Task: estimate the ML model of the study of adsorption in HSE06 (starting from r²SCAN's structures) result for a (111)-oriented surface of CaYGdTe4 (calcium yttrium gadolinium telluride) (P2/m, no. 10).
Answer: adsorption energy E_ads of CO calculated with the HSE06 hybrid functional -0.54 eV

Task: estimate the ML model of the study of adsorption in HSE06+D4 (starting from r²SCAN's structures) result for intermetallic Mg5IrPt4 (110) (P4/mmm, no. 123).
Answer: sulfur adsorption energy E_ads at the HSE06-D4 level -2.38 eV

Task: estimate the ML model of the study of adsorption in HSE06 (starting from r²SCAN's structures) result for a (110)-oriented surface of LaMg2SnGe (lanthanum magnesium tin germanide) (I4mm, no. 107).
Answer: DFT-HSE06 adsorption energy of atomic hydrogen -0.24 eV

Q: What does an ML model of the study of adsorption in HSE06+D4 (starting from r²SCAN's structures) give for the (11-22) surface of TlV6Ni3BiSe2S2 (P-6m2)?
A: The CO adsorption energy (HSE06+D4) is -1.94 eV.

Task: estimate the ML model of the study of adsorption in HSE06 (starting from r²SCAN's structures) result for the (001) surface of ScTi2Ga6Pb5O19 (P-1).
Answer: adsorption energy E_ads of OH calculated with the HSE06 hybrid functional -0.03 eV

Q: What does ML-RPBE give for intermetallic Os9GaRh2 (113) (P4/mmm, no. 123)?
A: The E_ads of CO (RPBE) is -1.87 eV.

Q: What does ML-r²SCAN give for a (116)-oriented surface of Sc4Al2N (scandium aluminum nitride) (I4/mmm, no. 139)?
A: The meta-GGA (r2SCAN) adsorption energy for *F is -3.11 eV.

Task: estimate the ML model of the study of adsorption in HSE06+D4 (starting from r²SCAN+rVV10's structures) result for a (101)-oriented surface of MnRhN (manganese rhodium nitride) (Pnma, no. 62).
Answer: oxygen adsorption energy E_ads at the HSE06-D4 level 0.21 eV

Task: estimate the ML-r²SCAN result for a (101)-oriented surface of PdSi (palladium silicide) (P4/mmm, no. 123).
Answer: *NH3 adsorption energy ΔE from r2SCAN -0.84 eV

Task: estimate the ML-r²SCAN result for a (110)-oriented surface of Sc3Rh5B2 (scandium rhodium boride) (P4/mbm, no. 127).
Answer: meta-GGA (r2SCAN) adsorption energy for *H -0.94 eV

Q: What does ML-RPBE give for the (100) surface of PdGa (P213)?
A: The adsorption energy of atomic hydrogen at the GGA-RPBE level is 0.21 eV.

Task: estimate the ML model of the study of adsorption in HSE06 (starting from r²SCAN's structures) result for the (01-18) surface of MnTiN2 (R-3m).
Answer: DFT-HSE06 adsorption energy of atomic hydrogen -0.19 eV

Q: What does ML-RPBE give for the (10-1) surface of NiSeO2 (Pm)?
A: The adsorption energy of atomic hydrogen at the GGA-RPBE level is -0.05 eV.

Task: estimate the ML-RPBE result for a (100)-oriented surface of Ta3S8 (tantalum sulfide) (P4/nmm, no. 129).
Answer: E_ads of CO (RPBE) -0.31 eV

Task: estimate the ML-r²SCAN result for intermetallic InAu2 (001) (I4/mmm, no. 139).
Answer: meta-GGA (r2SCAN) adsorption energy for *H 0.20 eV

Q: What does an ML model of the study of adsorption in HSE06+D4 (starting from r²SCAN+rVV10's structures) give for the (21-31) surface of CsZr12Ge3C6Se6 (P-62m)?
A: The CO adsorption energy (HSE06+D4) is -1.49 eV.

Q: What does ML-RPBE give for a (001)-oriented surface of Mg2N (magnesium nitride) (P4/nmm, no. 129)?
A: The adsorption energy of atomic nitrogen at the GGA-RPBE level is -0.42 eV.

Task: estimate the ML-RPBE result for intermetallic ScZr3Mo8 (01-12) (P-3m1, no. 164).
Answer: adsorption energy of atomic chlorine at the GGA-RPBE level -2.47 eV

Q: What does ML-RPBE give for the (110) surface of HoPd2Sb (Fm-3m)?
A: The adsorption energy of atomic oxygen at the GGA-RPBE level is -0.91 eV.

Q: What does ML-RPBE give for intermetallic ZnGa (011) (Pnma, no. 62)?
A: The adsorption energy of atomic hydrogen at the GGA-RPBE level is 0.40 eV.

Task: estimate the ML model of the study of adsorption in HSE06 (starting from r²SCAN's structures) result for a (213)-oriented surface of Al47PbSi16 (aluminum lead silicide) (I4/mmm, no. 139).
Answer: adsorption energy E_ads of COOH calculated with the HSE06 hybrid functional -1.36 eV

Q: What does an ML model of the study of adsorption in HSE06+D4 (starting from r²SCAN's structures) give for a (100)-oriented surface of TaNi5As3 (tantalum nickel arsenide) (Pnma, no. 62)?
A: The hydrogen adsorption energy E_ads at the HSE06-D4 level is -0.82 eV.

Task: estimate the ML-r²SCAN result for a (201)-oriented surface of ThCo2P2 (thorium cobalt phosphide) (P4/nmm, no. 129).
Answer: meta-GGA (r2SCAN) adsorption energy for *H -0.75 eV

Task: estimate the ML-RPBE result for the (101) surface of SrInSn (P4/nmm).
Answer: adsorption energy of atomic carbon at the GGA-RPBE level 3.83 eV

Q: What does ML-RPBE give for the (111) surface of TiZn3 (Pm-3m)?
A: The adsorption energy of atomic hydrogen at the GGA-RPBE level is -0.21 eV.

Task: estimate the ML-r²SCAN result for intermetallic Mn2TiSn (0001) (P-6m2, no. 187).
Answer: meta-GGA (r2SCAN) adsorption energy for *O -2.35 eV

Task: estimate the ML-r²SCAN result for intermetallic IrAu8 (101) (I4/mmm, no. 139).
Answer: meta-GGA (r2SCAN) adsorption energy for *H -0.41 eV

Q: What does ML-RPBE give for intermetallic Ni3Pt (001) (I4/mmm, no. 139)?
A: The adsorption energy of atomic hydrogen at the GGA-RPBE level is -0.36 eV.

Task: estimate the ML-RPBE result for V5SiAsSeN (01-11) (P-3m1, no. 164).
Answer: adsorption energy of atomic nitrogen at the GGA-RPBE level -0.95 eV

Task: estimate the ML-RPBE result for the (113) surface of WPt6Zn (P4/mmm).
Answer: E_ads of CO (RPBE) -1.45 eV

Q: What does ML-RPBE give for intermetallic YSc2Pt2In3 (131) (Amm2, no. 38)?
A: The adsorption energy of atomic nitrogen at the GGA-RPBE level is -0.87 eV.

Task: estimate the ML model of the study of adsorption in HSE06 (starting from r²SCAN's structures) result for a (301)-oriented surface of La2PdN2 (lanthanum palladium nitride) (I4/mmm, no. 139).
Answer: DFT-HSE06 adsorption energy of atomic hydrogen -0.71 eV